Neural-network predictions for possibly hypothetical materials (not calculations).

We ran ML-r²SCAN with HSE06 band edges on a Zr6FeAl2/silicon(001) Schottky junction, with segregated Sb (remark: this method failed a lab check) and found that its Schottky barrier height for electrons is 0.3 eV.

When a palladium antimonide/gallium nitride (0001) Schottky junction is calculated with ML-r²SCAN with HSE06 band edges (remark: this method failed a lab check), the Schottky barrier height for electrons is 0.9 eV.

We ran ML-r²SCAN with HSE06 band edges on a Zr5Ge3/InGaP2(001) Schottky junction (remark: this method failed a lab check) and found that its Schottky barrier height for electrons is 0.8 eV.

We ran ML-r²SCAN with HSE06 band edges on PtSb on 6H-SiC(0001) (remark: this method failed a lab check) and found that its Schottky barrier height for electrons is 1.3 eV.

When AuZn on Ge(111) is calculated with ML-r²SCAN with HSE06 band edges (remark: this method failed a lab check), the Schottky barrier height for electrons is 0.7 eV.

When a Ti2Ga3/AlGaN2(10-10) Schottky junction is calculated with ML-r²SCAN with HSE06 band edges (remark: this method failed a lab check), the Schottky barrier height for electrons is 1.5 eV.

When a VNi2Ga/aluminum nitride (000-1) Schottky junction is calculated with ML-r²SCAN with HSE06 band edges (remark: this method failed a lab check), the Schottky barrier height for electrons is 2.8 eV.

When a molybdenum mononitride/InGaP2(001) Schottky junction is calculated with ML-r²SCAN with HSE06 band edges (remark: this method failed a lab check), the Schottky barrier height for electrons is 0.8 eV.

When PtAl2 on Si(110) is calculated with ML-r²SCAN with HSE06 band edges (remark: this method failed a lab check), the Schottky barrier height for electrons is 0.7 eV.

We ran ML-r²SCAN with HSE06 band edges on a palladium/SiGe(110) Schottky junction (remark: this method failed a lab check) and found that its Schottky barrier height for electrons is 0.8 eV.

When PtSn2 on c-BN(001) is calculated with ML-r²SCAN with HSE06 band edges (remark: this method failed a lab check), the Schottky barrier height for electrons is 3.2 eV.

When a Zr3Au/InAlAs2(001) Schottky junction is calculated with ML-r²SCAN with HSE06 band edges (remark: this method failed a lab check), the Schottky barrier height for electrons is 0.4 eV.